Machine-learning estimates, not calculations

ML-estimated HSE06 gives one Ni atom in an interstitial position immediately neighbouring C on the B sublattice in h-BN (P63/mmc) a binding energy (positive if they attract) (between neutral defects) of 1.02 eV.

ML-estimated HSE06 predicts that Ba at a Hf site next to an extra, interstitial O atom in monoclinic HfO2 (remark: shallow levels aren't counted) has a (0/-2) level measured from the valence band maximum of 1.88 eV.

surrogate r2SCAN predicts that vacancy-assisted Ru on Si sites (with V_Si) in charge state +2 in SiC (P63mc) (4H) has a hopping barrier for long-range diffusion of 5.13 eV.

ML-predicted HSE06 predicts that Au on Si's site next to Mg on Si's site in silicon has a fixed-charge binding energy (q = 0) of 2.08 eV.